Surrogate-model predictions

Formula & Method & Remark & Result \\
\hline
film of Au(100) on Rh(100) & estimated r2SCAN+rVV10 & - & work of interfacial separation 3.53 J/m2 \\
Fddd Sc2Se3(001) on P21/m HfSe3(001) & estimated r2SCAN+rVV10 & - & work of interfacial separation 0.43 J/m2 \\
film of LaMg(100) on Ir(110) & estimated r2SCAN+rVV10 & - & work of interfacial separation 4.74 J/m2 \\
film of LaRh$_2$(110) on LuRh$_2$(100) & estimated r2SCAN+rVV10 & - & work of interfacial separation 3.53 J/m2 \\
Pm-3m LaPb3(110) on Pnma NiSi(001) & estimated r2SCAN+rVV10 & - & work of interfacial separation 2.19 J/m2 \\
film of B$_{13}$C$_2$(0001) on ThOTe(001) & estimated r2SCAN+rVV10 & this method failed a lab check: work of separation & work of interfacial separation 0.79 J/m2 \\
film of LaCuO$_3$(01$\bar{1}$2) on HfGe$_2$(010) & estimated r2SCAN+rVV10 & - & work of interfacial separation 7.02 J/m2 \\
I4/mcm Mo2B(001) on Cmcm La3TaO7(100) & estimated r2SCAN+rVV10 & this method failed a lab check: work of separation & work of interfacial separation 1.1 J/m2 \\
interface between In(101) and Ru-terminated RuSi(111) & estimated r2SCAN+rVV10 & this method has passed no lab check, and failed one on pairs that react & work of separation (WoS) 2.53 J/m2 \\
film of CuS(0001) on CaMg$_2$As$_2$(0001) & estimated r2SCAN+rVV10 & this method failed a lab check: work of separation & work of interfacial separation 1.01 J/m2 \\
interface between Rh(001) and Mo$_2$N(101) & estimated r2SCAN+rVV10 & this method has passed no lab check, and failed one on pairs that react & work of separation (WoS) 4.39 J/m2 \\
film of Bi$_2$Ir$_2$O$_7$(111) on BaSiF$_6$(11$\bar{2}$0) & estimated r2SCAN+rVV10 & this method failed a lab check: work of separation & work of interfacial separation 0.57 J/m2 \\
film of NbB(001) on MgF$_2$(110) & estimated r2SCAN+rVV10 & this method failed a lab check: work of separation & work of interfacial separation 0.76 J/m2 \\
interface between Fe(110) and N-terminated Ta$_2$N($\bar{1}$2$\bar{1}$1) & estimated r2SCAN+rVV10 & this method has passed no lab check, and failed one on pairs that react & work of separation (WoS) 3.81 J/m2 \\
film of Ir(111) on hexagonal CuAlO$_2$(11$\bar{2}$0) & estimated r2SCAN+rVV10 & this method failed a lab check: work of separation & work of interfacial separation 1.79 J/m2 \\
P6/mmm YB2(10-11) on P21/m TaS3(10-2) & estimated r2SCAN+rVV10 & - & work of interfacial separation 1.69 J/m2 \\